GaMgSiAs3 (Cc, #9) | ML-r²SCAN+rVV10 | mh*: 0.47 mₑ
Mg3HgTe4 (R-3, #148) | ML-r²SCAN+rVV10 | mh*: 0.99 mₑ
RbFrGe2Te2 (Cm, #8) | ML-r²SCAN+rVV10 | mh*: 0.71 mₑ
CuLi4KSb2 (R-3m, #166) | ML-r²SCAN+rVV10 | mh*: 0.45 mₑ
RuVCl6 (P31m) | ML-r²SCAN+U+rVV10 | mh*: 5.6 mₑ
V3Hf4Na4PO20 (P-1, #2) | ML-r²SCAN+rVV10 | mh*: 8.3 mₑ
MgBr2·H2O (Pnma, #62) | ML-r²SCAN+rVV10 | mh*: 2.05 mₑ
La2NBrCl2 (C2/m, #12) | ML-r²SCAN+rVV10 | mh*: 3.8 mₑ